Machine-learning estimates for known or invented materials.

When La0.54Al0.41Si0.05O1.525 glass is calculated with ML-r2SCAN+rVV10 (remark: a learned potential made the glass), the formation energy is -3.52 eV per atom.
We ran ML-r2SCAN+rVV10 on amorphous Pt75La25 oxide (remark: a learned potential made the glass) and found that its formation energy is -1.79 eV per atom.
We ran ML-r2SCAN+rVV10 on amorphous Y57Zr28W15 oxide (remark: a learned potential made the glass) and found that its formation energy is -3.53 eV per atom.
When Zn0.59Si0.27In0.14O1.34 glass is calculated with ML-r2SCAN+rVV10 (remark: a learned potential made the glass), the formation energy is -2.08 eV per atom.
When In0.18Ge0.15Te0.44S0.23 glass is calculated with ML-r2SCAN+rVV10 (remark: a learned potential made the glass), the formation energy is -0.22 eV per atom.
We ran ML-r²SCAN on amorphous Hf63Co13Zr14Si10 (remark: a learned potential made the glass) and found that its formation energy is -0.17 eV per atom.
We ran ML-r2SCAN+rVV10 on amorphous Hf62Nb17La12Al9 oxide (remark: a learned potential made the glass) and found that its formation energy is -3.55 eV per atom.
When amorphous Sr53Ti43Ta4 oxide is calculated with ML-r2SCAN+rVV10 (remark: a learned potential made the glass), the formation energy is -3.35 eV per atom.
When Hf0.68Nb0.1B0.22 glass is calculated with ML-r²SCAN (remark: a learned potential made the glass), the formation energy is -0.12 eV per atom.
We ran ML-r²SCAN on amorphous Zr88W12 (remark: a learned potential made the glass) and found that its formation energy is 0.17 eV per atom.
We ran ML-r2SCAN+rVV10 on Si0.18Sb0.08Te0.24Se0.5 glass (remark: a learned potential made the glass) and found that its formation energy is -0.20 eV per atom.
We ran ML-r2SCAN+rVV10 on In0.54Ga0.35Zn0.11O1.45 glass (remark: a learned potential made the glass) and found that its formation energy is -1.83 eV per atom.
We ran ML-r²SCAN on Ca0.56Zr0.33Ti0.11 glass (remark: a learned potential made the glass) and found that its formation energy is 0.23 eV per atom.
We ran ML-r2SCAN+rVV10 on scandium silicon tungsten oxynitride glass (Si/(Sc+Si+W) = 0.33, W/(Sc+Si+W) = 0.32, N/(N+O) = 0.5) (remark: a learned potential made the glass) and found that its formation energy is -2.08 eV per atom.
We ran ML-r2SCAN+rVV10 on Nb0.73Si0.2Ta0.07O2.4 glass (remark: a learned potential made the glass) and found that its formation energy is -2.87 eV per atom.
We ran ML-r²SCAN on amorphous Zr74Al14Ti12 (remark: a learned potential made the glass) and found that its formation energy is -0.01 eV per atom.
We ran ML-r2SCAN+rVV10 on Si–C–N glass (37 at.% Si, 15 at.% C and 48 at.% N, 3.097 g/cm3) (remark: a learned potential made the glass) and found that its formation energy is -0.75 eV per atom.
We ran ML-r2SCAN+rVV10 on Ti0.59Zn0.27Al0.09La0.05O1.66 glass (remark: a learned potential made the glass) and found that its formation energy is -2.99 eV per atom.
We ran ML-r2SCAN+rVV10 on magnesium silicon oxynitride glass (Si/(Mg+Si) = 0.47, N/(N+O) = 0.63) (remark: a learned potential made the glass) and found that its formation energy is -1.81 eV per atom.
We ran ML-r2SCAN+rVV10 on hafnium zirconium silicon oxynitride glass (Zr/(Hf+Zr+Si) = 0.24, Si/(Hf+Zr+Si) = 0.17, N/(N+O) = 0.33) (remark: a learned potential made the glass) and found that its formation energy is -2.88 eV per atom.
We ran ML-r2SCAN+rVV10 on silicon calcium oxynitride glass (Ca/(Si+Ca) = 0.06, N/(N+O) = 0.9) (remark: a learned potential made the glass) and found that its formation energy is -1.26 eV per atom.
We ran ML-r²SCAN on amorphous Fe44B17Co39 (remark: a learned potential made the glass) and found that its formation energy is 0.02 eV per atom.
We ran ML-r2SCAN+rVV10 on Al0.5Ti0.5O1.75 glass (remark: a learned potential made the glass) and found that its formation energy is -3.26 eV per atom.
We ran ML-r2SCAN+rVV10 on amorphous Al31La27Zr25Ba17 oxide (remark: a learned potential made the glass) and found that its formation energy is -3.49 eV per atom.